{"compound": "NaRh2B2", "space_group": "Fddd, no. 70", "method": "ML-r²SCAN", "compression modulus [GPa]": 144}
{"compound": "Ba7Cd2Zn4Sn4O21", "space_group": "Cm", "method": "ML-r²SCAN", "isotopically pure average lattice thermal conductivity at 300 K (r2SCAN, BTE) [W/(m·K)]": 1.66}
{"compound": "Sc2Hf2Sn2C", "space_group": "I4/mmm", "method": "ML-r²SCAN", "bare plasma frequency ωpl [eV]": 2.59}
{"compound": "Zr2Al12ZnGa", "space_group": "Cmmm", "method": "ML-r²SCAN", "bare plasma frequency ωpl [eV]": 4.78}
{"compound": "Na2HfS3", "space_group": "Fddd", "method": "ML-HSE06", "estimated electronic band gap [eV]": 2.95}
{"compound": "Mg2Rh3Al5", "space_group": "R-3m", "method": "ML-r²SCAN", "shear modulus [GPa]": 55}
{"compound": "Hf3GeO8", "space_group": "I-42m, no. 121", "method": "ML-r²SCAN, quasi-harmonic to first order", "r²SCAN orientation-averaged coefficient of linear thermal expansion at 300 K [×10⁻⁶ K⁻¹]": 7.2}
{"compound": "CaNi3BiPt6O17", "space_group": "P21, no. 4", "method": "ML-r²SCAN+U and HSE06", "static dielectric constant": 14.0}
{"compound": "CoOs on a hafnium silicate substrate", "method": "ML-r²SCAN", "remark": "a learned potential made the glass", "work of separation with slabs frozen at the interface geometry [J m-2]": 1.17}
{"compound": "Zr2Si on N-terminated diamond(111)", "method": "ML-r²SCAN with HSE06 band edges", "remark": "this method failed a lab check", "n-type Schottky barrier [eV]": 1.87}
{"compound": "Pd3P/3C-SiC(100) interface", "method": "ML-r²SCAN", "interfacial energy per unit area (γ_int) [J m-2]": 0.96}
{"compound": "InP/In0.6875Al0.3125As on In0.125Ga0.875As(001)", "method": "ML-HSE06+SOC", "remark": "this method failed a lab check", "conduction band offset Ec(In0.6875Al0.3125As) − Ec(InP) [eV]": 0.01}
{"compound": "calcium molybdate (112) on a copper scandium oxide (11-20) substrate", "method": "ML-r²SCAN+rVV10 with HSE06 band edges", "valence band offset Ev(CaMoO4) − Ev(CuScO2) [eV]": -2.75}
{"compound": "ordered Mg0.6Cd0.4MoN2", "space_group": "Pbam, no. 55", "method": "ML-HSE06", "optical permittivity ε_opt": 10.9}
{"compound": "orthorhombic bismuth vanadate (001) on a beryllium sulfide (111)B substrate", "method": "ML-r²SCAN+rVV10 with HSE06 band edges", "valence band offset Ev(BiVO4) − Ev(BeS) [eV]": -1.97}
{"compound": "La4SnGeO", "space_group": "Cmcm, no. 63", "method": "ML-r²SCAN", "E_form [eV atom⁻¹]": -1.47}
{"compound": "ordered Zn0.5Cd0.5S", "space_group": "Cm, no. 8", "method": "ML-r²SCAN", "conduction-band effective mass [m_0]": 0.185}
{"compound": "MnVO4", "space_group": "P2/c, no. 13", "system": "v_{Mn} center, in the growth environment that most promotes this defect", "method": "ML-r²SCAN with HSE06 band edges", "remark": "further charges may be stable", "defect formation energy E^f for a mid-gap Fermi level [eV]": 3.44}
{"compound": "R-3m RbNdSe2(0001) on F-43m GaAs(111)A, fit 3", "method": "ML-r²SCAN+rVV10", "remark": "this method failed a lab check", "interface separation energy [J m-2]": 0.26}
{"compound": "monolayer zirconium diselenide contacted by gold(100)", "method": "ML-r²SCAN+rVV10 with HSE06 band edges", "remark": "this method failed a lab check", "n-type Schottky barrier [eV]": 0.29}
{"compound": "Na4Sn2Ge2H6I7Br", "space_group": "Pcca", "method": "ML-r²SCAN+rVV10", "remark": "without LO-TO splitting", "maximum zone-center phonon frequency (no LO-TO splitting) [1/cm]": 2213}
{"compound": "amorphous Si31Ge27Sn9Se33", "method": "ML-r²SCAN", "remark": "a learned potential made the glass", "dielectric constant κ (static)": 17.7}
{"compound": "P-3m1 Ge2Sb2Te5(0001) on R-3m NaTmS2(0001)", "method": "ML-r²SCAN+rVV10 with HSE06 band edges", "remark": "4f levels left out", "valence band offset Ev(Ge2Sb2Te5) − Ev(NaTmS2) [eV]": -0.03}
{"compound": "IrGe/AlGaN2(10-10) interface", "method": "ML-r²SCAN with HSE06 band edges", "remark": "this method failed a lab check", "n-type Schottky barrier [eV]": 1.95}